A fitted model's guesses (not simulated directly)

ML-r²SCAN run on monoclinic AcH2LaN2Na2O2 in C2/m, monoclinic finished: energy of formation = -1.60 eV per atom
ML-r²SCAN run on tetragonal BaGdSb in I4/mmm, tetragonal finished: energy of formation = -1.03 eV per atom